Estimates, from a fitted model

Columns: ML-estimated thermal conductivity [W/mK]; ML-estimated characteristic Debye temperature [K]; ML-estimated enthalpy of formation [eV per atom]; ML-estimated Young's modulus [gigapascals]; ML-estimated melting temperature T_m [K]
Rb$_{2}$CdSnS$_{4}$: 1.0 184 -1.03 28.7 1111
LiPtSe: 7.3 203 -0.70 57 1145
SrPS$_{3}$PbF: 0.75 216 -1.48 46.8 1082
RbAl$_{5}$S$_{8}$: 1.8 300 -1.44 44.0 1378
Yb$_{2}$C$_{2}$O$_{7}$: 4.0 427 -2.67 141 1603
RbGdSeO: 1.9 236 -2.52 70 1629
LiY$_{0.44}$Lu$_{0.56}$F$_{4}$: 4.1 384 -4.04 95 1141
HoMg3Mn3BO12: 3.1 601 -2.67 208 1701
C2/m MnNb$_{2}$S$_{6}$: 4.8 275 -1.09 68 1334
BaGeSb$_{4}$O$_{13}$: 3.4 416 -1.89 139 1510
MnCuGe: 10 330 -0.11 124 1045
K1.98Rb0.02Se: 2.8 195 -1.34 21.9 1137
Bi3Cs2S2: 0.48 114 -0.66 21.7 822
Fm$\bar{3}$m Li$_{0.97}$Cs$_{0.03}$Br: 1.3 245 -1.83 36.8 797
CeTaCdCO$_{7}$: 1.7 360 -2.59 119 1645
K$_{2}$Al$_{8}$Ni$_{3}$O$_{16}$: 4.2 575 -2.83 145 2066
Ba$_{5}$SrO$_{6}$: 1.3 296 -2.88 99 2078
P6$_{3}$/mmc Ag$_{0.86}$Ge$_{0.14}$: 52 215 0.01 77 971
AlBa$_{3}$HoP$_{4}$S$_{16}$: 0.9 246 -1.27 40.7 1228
Au$_{2}$NiO$_{4}$: 6.3 289 -0.46 126 1257
Cs$_{3}$Bi$_{2}$Br$_{6}$Cl$_{3}$: 0.22 128 -1.45 18.5 878
Ni$_{2}$Sb$_{6}$Te$_{3}$Mo$_{2}$O$_{26}$: 1.9 338 -1.50 94 1119
BeAg2SiSe4: 0.52 222 -0.49 54 1112
Al$_{5}$AgS$_{8}$: 2.3 341 -1.22 62 1459